crystal & space group & case & method & remark & result \\
\hline
GaSb/InAs0.875Sb0.125 on InP(001) & - & - & ML-HSE06+SOC & this method failed a lab check & conduction band offset E$_c$(InAs$_{0.875}$Sb$_{0.125}$) − E$_c$(GaSb) -1.02 eV \\
GeTa2S6 & Cc & - & ML-DFT (r2SCAN) & - & ε(0) 18.7 \\
solid solution of rhenium in aluminum at a temperature of 450 K & - & - & ML-DFT (r2SCAN) & - & free energy change per solute atom on segregation from the bulk to grain boundaries -0.30 eV \\
C$_{26}$H$_{26}$N$_2$O$_3$S & P1, #1 & - & ML-DFT (r2SCAN) & without LO-TO splitting & ω$_{max}$(Γ) 3166 cm-1 \\
Nb$_6$RhV(110) surface & Pm$\bar{3}$, #200 & - & ML-DFT (r2SCAN) & - & surface energy σ 2.70 J/m^2 \\
InAs/GaSb$_{0.8125}$As$_{0.1875}$, coherently strained to (001)-oriented InP & - & - & ML-HSE06+SOC & this method failed a lab check & valence band offset E$_v$(InAs) − E$_v$(GaAs$_{0.1875}$Sb$_{0.8125}$) -0.54 eV \\
B$_2$Hf$_2$Tc & P4/mbm, #127 & - & ML-r2SCAN, from the Fermi surface & - & average plasma frequency 3.91 eV \\
CoSi$_3$Y$_2$ & P2$_1$/m, #11 & - & ML-DFT (r2SCAN) & - & estimated E$_{gap}$ 0.00 eV \\
C$_{22}$H$_{28}$K$_2$O$_{14}$ & P$\bar{1}$, #2 & - & ML-r2SCAN+rVV10 & - & bulk elastic modulus 18.5 GPa \\
amorphous Si91Ti9 oxynitride with 19% N & - & - & ML-DFT (r2SCAN) & a learned potential made the glass & estimated electronic gap counting tail states 2.32 eV \\
monolayer MoSSe (Se side down) on Rh(100) & - & - & ML-r2SCAN+rVV10 & - & energy per unit area to separate the interface into unrelaxed slabs 1.57 J/m^2 \\
IrAs$_3$ (100) on a V$_2$O$_5$ (001) substrate & - & - & ML-r2SCAN+rVV10 & this method failed a lab check & W$_{sep}$ 0.66 J/m^2 \\
Rh2PtAs6 & Pca21 & - & ML-DFT (r2SCAN) & - & estimated E$_{gap}$ 0.00 eV \\
barium perchlorate (Ba(ClO$_4$)$_2$) & Fddd, #70 & (011)-oriented surface, from the bulk band edges & ML-DFT (r2SCAN) & - & VBM depth below vacuum 8.54 eV \\
amorphous HfO$_2$ with a largely disordered HfNi overlayer, with 4.5 O/nm² at the interface & - & - & ML-DFT (r2SCAN) & a learned potential made the glass; this method failed a lab check & Φ$_m$,eff 3.67 eV \\
BaSrHo$_2$Co$_8$O$_{14}$ & C2/m & - & ML-r2SCAN+U & - & electron effective mass m* 6.9 m₀ \\
GeIn$_2$Pt$_2$RhY$_3$ & Amm2, #38 & - & ML-DFT (PBEsol) & - & ΔH$_f$ -0.99 eV per atom \\
glassy Te$_{0.52}$Ti$_{0.48}$O$_2$ & - & - & ML-r2SCAN with HSE06's shift & a learned potential made the glass; this method failed a lab check & estimated optical gap E$_{opt}$ from Tauc extrapolation 3.61 eV \\
ordered Cd$_{0.75}$Mg$_{0.25}$Te(10$\bar{1}$0) surface & P6$_3$mc, #186 & - & ML-r2SCAN+rVV10 & - & VBM depth below vacuum 5.71 eV \\
Au$_3$La$_2$NpS$_6$ & C2/m, #12 & - & ML-r2SCAN+rVV10 & - & effective mass of holes 3.8 m₀ \\
Be$_2$Mo(10$\bar{1}$0) surface & P6$_3$/mmc, #194 & - & ML-DFT (r2SCAN) & - & surface energy σ 3.32 J/m^2 \\
ScIn$_3$/Ge (110) metal-semiconductor junction & - & - & ML-r2SCAN with HSE06 band edges & this method failed a lab check & E$_c$ − E$_F$ at the interface 0.45 eV \\
B$_5$Cr$_4$ & Pbam, #55 & migration of the Cr vacancy, path: the easiest & ML-r2SCAN on a learned potential's paths & - & activation energy for migration 3.17 eV \\
Hg7PtTl32Se24 & P1 & (10-1) surface & ML-r2SCAN+rVV10 & - & surface energy σ 0.32 J/m^2 \\
Ti3Rh on amorphous ZrO2 & - & - & ML-DFT (r2SCAN) & a learned potential made the glass; this method failed a lab check & Φ$_m$,eff 3.76 eV \\
In$_2$N$_6$ScW$_4$ & R$\bar{3}$m, #166 & Sc–W antisite pair, charge: 0 & ML-r2SCAN+rVV10 & - & antisite pair formation energy (nearby sites) 1.22 eV \\
BaSe$_3$Zn$_2$ & Immm, #71 & - & ML-DFT (r2SCAN) & - & effective mass of holes 0.59 m₀ \\
ClEuO$_3$Te & Pnma, #62 & - & ML-DFT (r2SCAN) & - & electron effective mass m* 29 m₀ \\
film of NdZn (100) on InSe (0001) [P6$_3$/mmc] & - & - & ML-r2SCAN+rVV10 with HSE06 band edges & this method failed a lab check; 4f levels left out & E$_c$ − E$_F$ at the interface 0.65 eV \\
Ba$_7$O$_2$Sb$_3$ & I4/mmm, #139 & - & ML-r2SCAN+rVV10 & - & bulk elastic modulus 39.8 GPa \\
K$_2$SnCl$_6$ (100) on a monoclinic Ga$_2$O$_3$ (100) substrate, coincidence cell 2 & - & - & ML-r2SCAN+rVV10 & this method failed a lab check & W$_{sep}$ 0.26 J/m^2 \\
LaInO3/YInO3 on KTa0.5Nb0.5O3(001) & - & - & an ML model of a dielectric-dependent hybrid+SOC & this method failed a lab check & conduction band offset E$_c$(YInO$_3$) − E$_c$(LaInO$_3$) -0.20 eV \\